Within ML-r2SCAN+rVV10, the (01-1) surface of C9H6N2O5 [P-1] is found to have a valence band maximum below the vacuum level of 6.2 eV.